compound	symmetry	case	theory	remark	result
Co16Al15B	Cmmm	(120) surface	ML-DFT-r2SCAN	-	γ_surf 2.37 J m⁻²
Al2 H1 Nb1 O8 Ra3	#62	300 K	ML-DFT-r2SCAN	-	phonon thermal conductivity of the isotopically pure crystal 2.17 W/(m K)
B1 Li1 O2	#115	-	ML-DFT-r2SCAN	-	shear modulus 133 GPa
CoAl(110)/NaCl(001) interface	-	-	ML-r2SCAN+rVV10 with HSE06 band edges	-	electron barrier height 3.12 eV
Ga1 Ge2 Mg6	#189	-	ML-DFT-r2SCAN	-	ħω_p 4.35 eV
O8 S1 Te1 Zn2	#121	-	ML-DFT-r2SCAN	-	εs 14.2
amorphous As40Ge42Se18	-	-	ML-r2SCAN+rVV10	a learned potential made the glass	density 4.94 g/cc
Al1 O8 Sr4 Ta1 (201)	#65	from the bulk band edges	ML-DFT-r2SCAN	-	ionization potential 4.66 eV
film of ZrC(100) (Fm-3m) on CdTe(110) (F-43m)	-	-	ML-r2SCAN+rVV10	this method failed a lab check	W_sep 0.61 J m⁻²
Na3Ni2O6	C2/m	(131) surface	ML-DFT-r2SCAN	-	WF 4.51 eV
In2 S3	#141	ytterbium atom occupying an indium lattice site, growth conditions giving the lowest defect formation energy	ML-r2SCAN with HSE06 band edges	further charges may be stable	formation energy for EF in the middle of the band gap 0.57 eV
B2GeO5	C2/c	(20-1) surface	ML-DFT-r2SCAN	-	γ_surf 0.53 J m⁻²
Hf3CBi2	Immm	neutral Bi vacancy, Bi-rich	ML-DFT-r2SCAN	-	formation energy 1.61 eV
Li8IrO6	R-3	-	ML-PBEsol+U	-	electronic contribution to the dielectric constant 4.83
Ag1 Cu6 Rh6 S19 V1	#63	-	ML-r2SCAN+rVV10	-	formation energy from the elements -0.49 eV per atom
Sn(100)/LaPO4(001) interface	-	-	ML-r2SCAN+rVV10 with HSE06 band edges	-	electron barrier height 3.18 eV
β-Ga2O3/β-Al0.5In0.5GaO3 heterojunction, (−201) orientation, at the in-plane lattice constant of β-Al0.75Ga1.25O3	-	-	an ML model of a dielectric-dependent hybrid+SOC	this method failed a lab check	CBM of β-Al0.5In0.5GaO3 relative to β-Ga2O3 0.03 eV
Bi1 Ga1 O6 Sr2	#14	neutral oxygen vacancy, oxygen chemical potential at its upper limit	ML-r2SCAN+U	-	formation energy 1.92 eV
Hg3 S4 Se2 Zn3	#160	-	ML-r2SCAN+rVV10	-	predicted bandgap 0.39 eV
Br3 Cd3 I2 P1 Xe1	#2	-	ML-DFT-HSE06	-	predicted bandgap 2.77 eV
Ge14 H14 N8 Nd1 O2	#14	-	ML-r2SCAN+rVV10	4f levels left out	predicted bandgap 1.65 eV
amorphous HfO2 covered by Bi3Pt	-	-	ML-DFT-r2SCAN	a learned potential made the glass	unrelaxed Wad 0.19 J m⁻²
amorphous 86Nb2O5-14La2O3 (mol%)	-	-	ML-r2SCAN with HSE06's shift	a learned potential made the glass; this method failed a lab check	predicted band gap energy by the Tauc method 4.24 eV
Ag2 Hf1 Li2 S2 Te4 Th1	#2	neutral lithium vacancy, lithium chemical potential at its upper limit	ML-r2SCAN+rVV10	-	formation energy 2.29 eV
As3 Mg1 P2 Si10	#15	-	ML-r2SCANh	-	εs 10.9
B2 Ru5 Sc2 W1	#127	-	ML-DFT-r2SCAN	-	predicted bandgap 0.00 eV
As2 Mg1 Sn1 (110)	#122	from the bulk band edges	ML-r2SCAN+rVV10	-	ionization potential 5.35 eV
Ge1 S4 Sr3	#31	-	ML-r2SCAN+rVV10	-	shear modulus 25.5 GPa
Ga2 Ho1 Rh2	#129	-	ML-DFT-r2SCAN	-	shear modulus 29.5 GPa
EuPbP	P4/nmm	Eu and Pb on each other's sites, charge: 0	ML-r2SCAN+rVV10	-	swap energy ΔE_swap for two nearby atoms 1.85 eV
MgWO4	I41/a	Mg and W on each other's sites, charge: 0	ML-DFT-r2SCAN	-	swap energy ΔE_swap for two nearby atoms 4.27 eV
a-Sb19As32Ge49	-	-	ML-r2SCAN with HSE06's shift	a learned potential made the glass; this method failed a lab check	predicted band gap energy by the Tauc method 0.33 eV